Rough figures, taken from calculations and perturbed at random

| crystal | symmetry | system | functional | remark | result |
|---|---|---|---|---|---|
| α-Al2O3 | - | La at an Al site beside Ge replacing an Al atom | approximate HSE06 | - | reaction energy gain for Ge_Al(+1) + La_Al(0) → Ge_Al–La_Al(+1) 0.26 eV |
| Hf0.5Zr0.5O2 in hafnia's polar orthorhombic form, with Hf and Zr in alternate (001) planes | - | Al on Hf's site next to Ga on Hf's site | approximate HSE06 | - | reaction energy gain for Al_Hf(-1) + Ga_Hf(-1) → Al_Hf–Ga_Hf(-2) 0.35 eV |
| 4H-SiC | - | phosphorus at a silicon site beside fluorine replacing a carbon atom | approximate HSE06 | - | pair binding energy at total charge +2 0.15 eV |
| diamond cubic Si | Fd-3m | nearest-neighbor pair of a Te atom occupying a Si site and Ga substituting for Si | approximate HSE06 | - | stabilization energy of the pair in Ga_Si(-1) + Te_Si(+2) → Ga_Si–Te_Si(+1) 1.29 eV |
| wurtzite GaN | - | complex of substitutional Sc on the Ga sublattice and Sc replacing a Ga atom | approximate HSE06 | - | Fermi-level-dependent binding energy at the valence band's top 0.29 eV |
| rutile GeO2 | - | Sb_Ge-V_O pair | approximate HSE06 | - | pair binding energy (Sb_Ge(+1) + v_O(+2) → Sb_Ge–v_O(+3)) -0.93 eV |
| monoclinic HfO2 | - | nearest-neighbour pair of C occupying one O site and Ta substituting for Hf | approximate HSE06 | - | stabilization energy of the pair in C_O(+1) + Ta_Hf(+1) → C_O–Ta_Hf(+2) 0.37 eV |
| bixbyite In2O3 | Ia-3 | substitutional F on the O sublattice paired with Sn replacing an In atom | approximate HSE06 | - | pair binding energy at total charge +2 -0.61 eV |
| litharge-type SnO | - | first-neighbour pair formed by In substituting for Sn and a vacancy left by a missing O atom | approximate HSE06 | - | binding energy for In_Sn(-1) + v_O(0) → In_Sn–v_O(-1) -0.09 eV |
| alpha-Ge | - | Ga on Ge's site next to a vacancy of Ge | approximate HSE06 | - | energy lowering upon pairing, Ga_Ge(-1) + v_Ge(-1) → Ga_Ge–v_Ge(-2) 0.41 eV |
| In0.5Ga0.5As, with In and Ga in alternate (001) planes (the real alloy is mostly random) | - | As vacancy beside Si in place of one In atom | approximate HSE06 | - | pair binding energy (Si_In(+1) + v_As(+1) → Si_In–v_As(+2)) -0.75 eV |
| β-Ga2O3 | C2/m | nearest-neighbour pair of one O atom in an interstitial position and the Sn-on-Ga substitution | approximate HSE06 | Sn_Ga–O_i(+1) is lower with its parts further apart | binding energy for Sn_Ga(+1) + O_i(0) → Sn_Ga–O_i(+1) -0.05 eV |
| w-AlN | - | Hf on Al's site next to Li on Al's site | approximate HSE06 | - | binding energy (attraction positive) for Hf_Al(+1) + Li_Al(-1) → Hf_Al–Li_Al(0) 1.23 eV |
| low quartz (SiO2) | - | carbon at an oxygen site paired with a fluorine atom at an interstitial site | approximate HSE06 | C_O–F_i can rearrange into a lower defect; F_i can rearrange into a lower defect | binding energy in the neutral charge state 4.48 eV |
| zinc-blende BAs | - | complex of C substituting for As and a H interstitial | approximate HSE06 | - | binding energy evaluated at the valence band's top 2.1 eV |
| monoclinic ZrO2 | P21/c | Sc on Zr's site next to Ti on Zr's site | approximate HSE06 | - | pair binding energy at total charge 0 0.4 eV |